Formula	Symmetry	System	Method	Remark	Result
MoPt2Si3/GaN(10-10) Schottky junction	-	-	ML-r²SCAN with HSE06 band edges	this method failed a lab check	n-type Schottky barrier 0.76 eV
Mg2CuO3	Pmna	-	ML-r²SCAN+rVV10	-	incompressibility 165 GPa
Sr2MnO3S	P-3	(4-2-21) face	ML-RPBE	-	DFT-RPBE adsorption energy E_ads of N 1.54 eV
junction between BaTiO3 and LaGa0.5In0.5O3 on a (001) KTaO3 substrate	-	-	an ML model of a dielectric-dependent hybrid + spin-orbit coupling	this method failed a lab check	VBO (BaTiO3 relative to LaGa0.5In0.5O3) 0.32 eV